BaZrO(TeO₃)₂ (Ama2) by ML-HSE06 -> estimated band gap 3.7 eV